A fitted model's guesses for materials that may not exist (not first-principles results)

Calculations on β-NaFeO2-structured MgSiN2 (100) with a Bi (0001) overlayer with ML-r2SCAN+rVV10 (remark: this method failed a lab check) yield a W_sep of 0.6 J/m^2.

Calculations on zabuyelite-structured Li2CO3 (001) with an Ag (001) overlayer with ML-r2SCAN+rVV10 (remark: this method failed a lab check) yield a W_sep of 0.4 J/m^2.

Calculations on Ti-terminated 211 MAX-structured Ti2AlN (0001) with an In (101) overlayer with ML-r2SCAN+rVV10 (remark: this method failed a lab check) yield a W_sep of 3.2 J/m^2.

With ML-r2SCAN+rVV10, we obtain for B-type pentoxide-structured Ta2O5 (110) with a Rh (001) overlayer (remark: this method failed a lab check) a W_sep of 1.5 J/m^2.